Calculated results with some random noise added

According to approximate HSE06, S in interstitial configuration carrying total charge 0 in SiC in F-43m (3C) (remark: r2SCAN's barrier changed by +0.32 eV from the smaller supercell to the larger, so it may not be converged in the cell's size) has a migration barrier (in all three dimensions) of 1.7 eV.